Calculated results with some random noise added

crystal  space group  system  theory  remark  result
LiTaO<sub>3</sub>  #161  interstitial F (F<sub>i</sub>) diffusion, rhombohedral, charge state +1  approximate r²SCAN  The r2SCAN search in 80 sites also met a path whose top is at only about 2.2 eV; At the highest saddle the closed shell isn't the lowest electronic state  migration energy (E<sub>m</sub>) for three-dimensional transport 2.33 eV
LaAlO<sub>3</sub>  #167  interstitial Ni (Ni<sub>i</sub>) diffusion, rhombohedral, charge state +2  approximate HSE  At the highest saddle the closed shell isn't the lowest electronic state; If the spin changes on the way, to 2 unpaired electrons, the barrier in r2SCAN could be as low as 2.36 eV; If the spin changes on the way, to 2 unpaired electrons, the barrier in HSE06 could be as low as 2.08 eV  migration barrier along [1 2 -1] 2.67 eV
TiO2  P42/mnm  Ta migration by the interstitial mechanism, rutile, charge +5  approximate r²SCAN  r2SCAN's barrier changed by -0.34 eV from the smaller supercell to the larger, so it may not be converged in the cell's size; In r2SCAN another form that isn't compact lies up to 0.2 eV below the one that the barrier counts from  energy barrier for migration within the (0 0 1) plane 1.31 eV
HfO<sub>2</sub>  #29  defect pair of a substitutional Ti impurity at the Hf site and a substitutional Sr impurity at the Hf site  approximate HSE  the host may rearrange around Sr_Hf–Ti_Hf(+1); the host may rearrange around Sr_Hf(+1)  pair binding energy ((Sr<sub>Hf</sub>-Ti<sub>Hf</sub>)<sup>1+</sup> formed from Sr<sub>Hf</sub><sup>1+</sup> + Ti<sub>Hf</sub><sup>0</sup>, isolated defects minus complex) 0.69 eV
diamond cubic Si  #227  defect pair of substitutional Te and substitutional Bi  approximate HSE  -  pair binding energy ((Bi<sub>Si</sub>-Te<sub>Si</sub>)<sup>3+</sup> formed from Bi<sub>Si</sub><sup>1+</sup> + Te<sub>Si</sub><sup>2+</sup>, isolated defects minus complex) -0.64 eV
wurtzite AlN  #186  defect pair of H at an interstitial site and a substitutional Ca impurity at the Al site  approximate HSE  -  transition level ε(0/1+) measured from the VBM 0.32 eV
cubic AlAs  -  defect pair of the Al vacancy and a substitutional Te impurity at the As site  approximate HSE  -  transition level ε(2-/1-) measured from the VBM 0.74 eV
wurtzite GaN  P63mc  O on N's site next to Sn on Ga's site  approximate HSE  -  pair binding energy (Fermi level at the valence band maximum, isolated defects minus complex) -0.54 eV
4H-SiC  #186  defect pair of the Si vacancy and a substitutional Ge impurity at the Si site  approximate HSE  Ge_Si–v_Si(0) can rearrange into a lower defect; Ge_Si–v_Si can rearrange into a lower defect; v_Si can rearrange into a lower defect  pair binding energy (neutral pair from neutral constituents, isolated defects minus complex) 0.47 eV
tetragonal SrTiO3  I4/mcm  vacancy of Sr next to a vacancy of Sr  approximate HSE  sensitive to the host's soft mode; the perfect host can distort, which the reference lacks; the host may rearrange around v_Sr–v_Sr(-1); the host may rearrange around v_Sr(0)  pair binding energy ((V<sub>Sr</sub>-V<sub>Sr</sub>)<sup>1-</sup> formed from V<sub>Sr</sub><sup>1-</sup> + V<sub>Sr</sub><sup>0</sup>, isolated defects minus complex) 0.88 eV
Ga2O3  C2/m  Mo migration by the interstitial mechanism, β-phase, charge +4, unpaired electrons: 2  approximate HSE  r2SCAN's barrier changed by +0.31 eV from the smaller supercell to the larger, so it may not be converged in the cell's size; In r2SCAN a form with the displaced host atom further from the guest, or the host further rearranged, lies up to 0.3 eV below the lowest compact form  migration barrier along [0 0 1] 1.35 eV
monoclinic ZrO2  P21/c  N on O's site next to interstitial H  approximate HSE  -  transition level ε(0/2+) measured from the VBM 2.67 eV